Machine-learning estimates, not calculations

{"compound": "theta-alumina", "system": "pair made of O-site S and F in an interstitial position (S_O–F_i)", "method": "ML-estimated HSE06", "association energy (positive if bound) for E_F at midgap [eV]": 0.39}
{"compound": "3C-SiC", "space_group": "F-43m", "system": "I on C's site next to interstitial O", "method": "ML-HSE06", "association energy (positive if bound) for I_C⁺¹ + O_i⁰ -> (I_C–O_i)⁺¹ [eV]": 0.13}